Approximate values from a learned model for possibly hypothetical materials (not calculations)

ML-DFT (r2SCAN) run on a-Si0.77Al0.16Ca0.07O1.85 (remark: a learned potential made the glass) finished: static k value = 4.82
ML-DFT (r2SCAN) run on a-Ge0.59Al0.41O1.795 (remark: a learned potential made the glass) finished: static k value = 7.6
ML-DFT (r2SCAN) run on amorphous hafnium aluminum zirconium lanthanum oxynitride (Al/(Hf+Al+Zr+La) = 0.1, Zr/(Hf+Al+Zr+La) = 0.08, La/(Hf+Al+Zr+La) = 0.08, N/(N+O) = 0.4) (remark: a learned potential made the glass) finished: static k value = 23.2
ML-DFT (r2SCAN) run on a-Al0.63Ba0.15B0.14Si0.08O1.465 (remark: a learned potential made the glass) finished: static k value = 8.1